Bi3Pb on an amorphous SiO2 substrate
functional: ML-r2SCAN
remark: a learned potential made the glass; this method failed a lab check
effective workfunction Φ_eff: 3.96 eV

LiAg3TiSe4 in P-43m, No. 215
functional: ML-r²SCAN+rVV10
formation energy from the elements: -0.68 eV per atom

GaAg3(11-20) surface in R3m, No. 160
functional: ML-r2SCAN
specific surface energy: 0.85 J m-2

BeHBr in Cmc21, No. 36
functional: ML-r²SCAN+rVV10
estimated band gap: 5.44 eV

Li4NF in I41/a, No. 88
functional: ML-HSE06
electronic dielectric constant: 3.43

R-3c PrAlO3(11-20) on a Pnma ZrGe(001) substrate
functional: ML-r²SCAN+rVV10
remark: this method failed a lab check
work of separation: 1.58 J m-2

LaRhPdGa2 in I-4m2, No. 119
functional: ML-r2SCAN
bare plasma frequency ωpl: 4.51 eV

ReGaGe in P4/nmm, No. 129
functional: ML-r2SCAN
low-frequency dielectric constant: 48.3

Cmmm Ta5B6(010) on R-3m RbNdO2(10-14)
functional: ML-r²SCAN+rVV10
remark: this method failed a lab check
work of separation: 1.50 J m-2

melt-quenched amorphous SiTiOxNy (Si:Ti = 56:44, O:N = 78:22)
functional: ML-r2SCAN
remark: a learned potential made the glass
low-frequency dielectric constant: 11.1

Lu(SeO3)F in P21/m, No. 11, N replacing O (N_O)
functional: ML-r²SCAN with HSE06 band edges
remark: further charges may be stable
(0/+1) level relative to the valence band maximum: 1.74 eV

CsPaO3(10-11) surface in P63/mmc, No. 194
functional: ML-r2SCAN
ionization potential: 4.13 eV

Lu2Sc2AlAg3 in Cmmm, No. 65
functional: ML-r2SCAN
formation energy from the elements: -0.31 eV per atom

SrCaSe2 in P4/nmm, No. 129, vacancy on the Sr sublattice (V_Sr), at the chemical potential limit most favorable to the defect
functional: ML-r²SCAN+rVV10 with HSE06 band edges
remark: further charges may be stable
E_form (EF at midgap): 0.92 eV

YSc2N3 in P-3m1, No. 164
functional: ML-r2SCAN
electronic dielectric constant: 10.3

Ba3BiFeHf3O12 in R3m, No. 160
functional: ML-PBEsol+U
electronic dielectric constant: 5.47